Surrogate-model predictions

[surrogate r2SCAN+rVV10] ThRh3(100) (Pm-3m)/Ca4P2O(001) (I4/mmm) stack (remark: this method failed a lab check: work of separation): work of separation (WoS) = 2.6 J/m^2
[surrogate r2SCAN+rVV10] F-43m ZrCoBi(110) on I4/mmm Ba2ZrO4(001): work of separation (WoS) = 1.34 J/m^2
[surrogate r2SCAN+rVV10] interface between Pd(001) and YSi(010) (remark: this method has passed no lab check, and failed one on pairs that react): interfacial cleavage energy = 3.74 J/m^2
[surrogate r2SCAN+rVV10] CuTe(001) (Pmmn)/YCuS2(100) (Pnma) stack (remark: this method failed a lab check: work of separation): work of separation (WoS) = 0.34 J/m^2